Neither calculated nor measured, every value below is a machine-learned model's estimate of what the named method would find. Some random noise has been added.

ML-r2SCAN+rVV10 puts the relaxed work of adhesion for Ag(001) in contact with Ta-ended ε-TaN-type TaN(0001) across an interface containing 0.20 ML of N (remark: this method has passed no lab check, and failed one on pairs that react) at about 2.5 J/m².
Density functional theory with ML-r2SCAN+rVV10 puts the relaxed adhesion energy (work per area to split the interface, minimized over which surface keeps the impurity) for Au(001) on Fe2P-type Pd2Si(0001) with an amount of Ti equivalent to 0.38 ML trapped beneath the film (remark: this method has passed no lab check, and failed one on pairs that react) at 2.83 J/m2.
Note on Pt(001) on GaPO4(01-12) (berlinite structure) with a sheet density of 6.7e14 Al atoms per cm² trapped beneath the film (remark: not checked against measurements): relaxed adhesion energy (work per area to split the interface, minimized over which surface keeps the impurity) with ML-r2SCAN is 1.1 J/m2.
When the Pt(001)/rock salt-type KCl(110) stack with N at a coverage of 1/4 ML between the layers (remark: not checked against measurements) is treated with ML-r2SCAN, the film-substrate work of separation (including relaxation, with the impurity remaining on the surface where it is more stable) is 0.2 J/m².
ML-r2SCAN+rVV10 interfacial work of separation for a layer of Cu(111) on a substrate of Sc-ended ScB2(0001) (aluminium diboride structure) with 2.6e14 C atoms per square centimetre sandwiched between them (remark: this method has passed no lab check, and failed one on pairs that react): about 3.80 J/m².
We report the ML-r2SCAN+rVV10 separation energy per unit area (after relaxation, impurity kept on the side that minimizes the energy) for the Pt(001)/Si2N2O(110) (sinoite structure) junction incorporating B at 0.54 monolayer coverage (remark: this method failed its lab check) as about 2.34 J/m2.
For an interface holding 13.1 atoms/nm² of S between Ir(111) and La2O3(0001) (A-type sesquioxide structure) (remark: not checked against measurements), we find the ML-r2SCAN relaxed film-substrate work of separation to be about 0.0 J/m².
